Learned estimates of DFT results (not first-principles results).

* Ca2PtRh in Amm2: ML-r2SCAN plasmonic quality factor −ε1/ε2 at 633 nm 0.03
* monoclinic Ni2ScSe3 in C2/m: ML-r2SCAN+rVV10 plasmonic quality factor −ε1/ε2 at 633 nm 0.02
* tetragonal InAu4 in I4/m: ML-r2SCAN plasmonic quality factor −ε1/ε2 at 633 nm 1.72
* tetragonal ZnAuIn6 in I4/mmm: ML-r2SCAN plasmonic quality factor −ε1/ε2 at 633 nm 2.00
* monoclinic Ba3SiGeTeN in P21/m: ML-r2SCAN plasmonic quality factor −ε1/ε2 at 633 nm 0.00
* triclinic W2Ir3GaAl4Nb in P1: ML-r2SCAN plasmonic quality factor −ε1/ε2 at 633 nm 0.00
* HfZrSn4 in Amm2: ML-r2SCAN plasmonic quality factor −ε1/ε2 at 633 nm 0.00
* hexagonal MgSiV in P-6m2: ML-r2SCAN plasmonic quality factor −ε1/ε2 at 633 nm 0.04
* La2HfGe3 in Fmmm: ML-r2SCAN plasmonic quality factor −ε1/ε2 at 633 nm 0.02
* hexagonal NiPo in P63/mmc: ML-r2SCAN plasmonic quality factor −ε1/ε2 at 633 nm 0.87
* LaNBi2 in P4/nmm: ML-r2SCAN+rVV10 plasmonic quality factor −ε1/ε2 at 633 nm 0.12
* Sr3Pd3In8 in Immm: ML-r2SCAN plasmonic quality factor −ε1/ε2 at 633 nm 0.20
* trigonal GaMnTiN in P-3m1: ML-r2SCAN plasmonic quality factor −ε1/ε2 at 633 nm 0.02
* cubic Ni2Sr6Se in Fm-3m: ML-r2SCAN plasmonic quality factor −ε1/ε2 at 633 nm 0.20
* tetragonal PdRu5V4 in P4/mmm: ML-r2SCAN plasmonic quality factor −ε1/ε2 at 633 nm 0.02
* orthorhombic ZnPd5Ca6 in Immm: ML-r2SCAN plasmonic quality factor −ε1/ε2 at 633 nm 1.60
* tetragonal NiMg4Cu in I4/mcm: ML-r2SCAN plasmonic quality factor −ε1/ε2 at 633 nm 0.82
* orthorhombic SnSc5 in Cmmm: ML-r2SCAN plasmonic quality factor −ε1/ε2 at 633 nm 0.11
* cubic GaCu3Na7Ge4 in P-43m: ML-r2SCAN+rVV10 plasmonic quality factor −ε1/ε2 at 633 nm 0.04
* ScIr2Si2 in I4/mmm: ML-r2SCAN plasmonic quality factor −ε1/ε2 at 633 nm 0.01
* Sc5Hf2C7 in Immm: ML-r2SCAN plasmonic quality factor −ε1/ε2 at 633 nm 0.03
* cubic Cr2Nb3 in I-43m: ML-r2SCAN plasmonic quality factor −ε1/ε2 at 633 nm 0.06
* monoclinic VRhInO6 in Pm: ML-r2SCAN plasmonic quality factor −ε1/ε2 at 633 nm 0.00
* Pt2ScZn3 in P63/mmc: ML-r2SCAN plasmonic quality factor −ε1/ε2 at 633 nm 0.45
* trigonal Cu3MgLa2 in P-3m1: ML-r2SCAN plasmonic quality factor −ε1/ε2 at 633 nm 0.34
* tetragonal Au6Cu4Zn3O8 in I4/mmm: ML-r2SCAN plasmonic quality factor −ε1/ε2 at 633 nm 0.05
* monoclinic Zr6P2O3Na in C2/m: ML-r2SCAN plasmonic quality factor −ε1/ε2 at 633 nm 0.09
* monoclinic ZnAu6Al in C2/m: ML-r2SCAN plasmonic quality factor −ε1/ε2 at 633 nm 1.49
* tetragonal SrGeIr2 in P4/mmm: ML-r2SCAN plasmonic quality factor −ε1/ε2 at 633 nm 0.11
* orthorhombic Au12Ag5Ga7Sc4Mg6 in Pmm2: ML-r2SCAN plasmonic quality factor −ε1/ε2 at 633 nm 0.47
* cubic CdNi4Mg in F-43m: ML-r2SCAN plasmonic quality factor −ε1/ε2 at 633 nm 0.69
* Sc4Rh3Al in P4/mmm: ML-r2SCAN plasmonic quality factor −ε1/ε2 at 633 nm 0.24